Predictions of a model fitted to DFT for materials that may not exist (not calculations).

Ca6B2S9 in P-3m1 was studied in ML-r2SCAN+rVV10, where its estimated least direct gap equals 2.51 eV. Within ML-DFT (r2SCAN), YSc3Se4O2 in P2_1 is found to have a largest shear d of 9.6 pC/N. Nb2Al18VRu18 in Imm2 was studied in ML-DFT (r2SCAN), where its magnetic moment equals 0.000 μB per atom. W4Ni2N in Fd-3m was studied in ML-DFT (r2SCAN), where its Young's modulus equals 395 GPa.